Estimated by a model fitted to DFT

Compound & Space group & Case & Method & Result \\
\hline
SiC & P63mc & Hf on Si moving with a neighbouring V_Si in the -2 charge state, 4H & ML-estimated r2SCAN & diffusion barrier 3.82 eV \\
Ga2O3 & C2/m & P_O with a neighbouring V_O in charge state -1, β-phase & surrogate r2SCAN & long-range migration barrier 3.74 eV \\